Estimated by a model fitted to DFT

According to estimated DFT-HSE06, the In-Se pair (In_Al–Se_O) in α-Al₂O₃ has an association energy (> 0 is attractive) for In_Al⁺¹ + Se_O⁺³ → (In_Al–Se_O)⁺⁴ of 0.43 eV.